Values estimated by a neural network for possibly hypothetical materials:

Y2Sc2TaTiO6 [Immm] was studied in ML-DFT-r2SCAN, where its shear modulus equals 94 GPa.